ML-r2SCAN+rVV10 gives an AlGa3N4(010) [wurtzite (11-20)]/InSe(0001) (P6_3/mmc) stack (remark: this method failed a lab check) a work of separation W_sep of 0.33 J m⁻².

ML-r2SCAN+rVV10 gives P-4m2 HgCdTe2(100) [zincblende (110)] on R-3 CaPtF6(12-32) (remark: this method failed a lab check) a work of separation W_sep of 0.40 J m⁻².

ML-r2SCAN+rVV10 predicts that Fm-3m HfN(100) on Fm-3m Cs2ZrCl6(110) (remark: this method failed a lab check) has a work of separation W_sep of 0.67 J m⁻².

ML-r2SCAN+rVV10 gives a TiW(111) [bcc (111)]/RbHoS2(0001) stack, fit 2 (remark: this method failed a lab check) a work of separation W_sep of 0.29 J m⁻².